Approximate values: calculated results with some random noise added.

Checked the approximate HSE06 transition level ε(0/1-) measured down from the CBM for N on As's site next to Sn on Ga's site in zinc-blende GaAs (F-43m) and got about -0.33 eV.
What does approximate HSE06 give for the transition level ε(1-/2-) measured down from the CBM of a sulfur-vacancy complex (V_Ge–S_Ge) in Ge? 0.69 eV.
Turning to a fluorine–carbon defect pair (F_O–C_O) in o-HfO2 (#29) (remark: the host may rearrange around C_O–F_O(+7); C_O–F_O(+7) may not be converged; the host may rearrange around C_O–F_O(+5); C_O–F_O(+5) may not be converged), the approximate HSE06 transition level ε(7+/5+) measured from the VBM amounts to about 2.08 eV.
Applied to interfacial As-site N in the AlAs/GaAs(001) heterostructure (impurity sheet density 0.78×10¹⁴ cm⁻²), approximate r2SCAN gives the ΔE_seg (AlAs bulk → interface) as about 0.0 eV.
The short answer is that the approximate HSE06 migration energy barrier along the [0 1 0] direction for diffusion of interstitial lithium in InGaZnO4 (#10, ordered crystalline, charge state +1) is 0.05 eV.
For the electron SBH shift for the antimony dopant replacing silicon at film site 9, next to 6 Ti and 3 Si atoms, in sample 1 of an amorphous Ti0.50Si0.50 contact to silicon, the approximate HSE06 with spin–orbit coupling value is about 0.2 eV.
Approximate HSE06 with spin–orbit coupling | the Zn0.5625Cd0.4375S0.375Se0.625–Hg0.4375Zn0.5625S0.3125Se0.625Te0.0625 heterointerface, (110) orientation, at the in-plane lattice constant of InP | conduction band offset ΔEc (positive if lower in the first layer) | -0.4 eV
The entry for a copper–tin defect pair (Cu_i–Sn_Hf) in monoclinic HfO2 (#14) records the approximate r2SCAN E_bind for (Sn_Hf-Cu_i)[1+] formed from Sn_Hf[0] + Cu_i[1+] (energy released on pairing) as 0.12 eV.
